ML estimates for possibly hypothetical materials (not calculations)

[ML-r2SCAN+rVV10 and r2SCAN] Cs2SbAsSe6 in P-1: hole polaron mass = 3.09 m_e
[ML-r2SCAN] MoPt in Pmma: interband ε2 (0.5 eV) = 59